Calculated results with some random noise added

{"compound": "alpha-Al2O3", "system": "Ca on the Al site complexed with Ca on the Al site", "method": "approximate HSE06", "remark": "the host may rearrange around Ca_Al–Ca_Al(+1)", "donor level (0/+1) above Ev [eV]": 0.9}
{"compound": "monoclinic ZrO2", "system": "Ge on the Zr site complexed with La on the Zr site", "method": "approximate HSE06", "remark": "the host may rearrange around Ge_Zr–La_Zr(+1)", "donor level (0/+1) above Ev [eV]": 0.49}
{"compound": "hafnium oxide (HfO2)", "space_group": "Pca2_1", "system": "Mg on the Hf site complexed with Ta on the Hf site", "method": "approximate HSE06", "remark": "some electrons of Mg_Hf–Ta_Hf(-7) may be the host's own; Mg_Hf–Ta_Hf(-7) may not be converged; some electrons of Ta_Hf(-5) may be the host's own; Ta_Hf(-5) may not be converged", "binding energy Eb for (Mg(Hf)-Ta(Hf))′′′′′′′ formed from Mg(Hf)′′ + Ta(Hf)′′′′′ (> 0 is attractive) [eV]": -1.36}
{"compound": "wurtzite GaN", "space_group": "P63mc", "system": "F on N's site next to Sn on Ga's site", "method": "approximate HSE06", "transition level (+1/+3) above Ev [eV]": 0.85}
{"compound": "monoclinic Ga2O3", "system": "Zn on the Ga site complexed with Zr on the Ga site", "method": "approximate HSE06", "binding energy Eb for (Zn(Ga)-Zr(Ga))^• formed from Zn(Ga)^× + Zr(Ga)^• (> 0 is attractive) [eV]": 0.15}
{"compound": "β-SiC", "system": "C-on-Si antisite complexed with N on the C site", "method": "approximate HSE06", "binding energy Eb for (C(Si)-N(C))^× formed from C(Si)^× + N(C)^• + e⁻ (> 0 is attractive) [eV]": 0.33}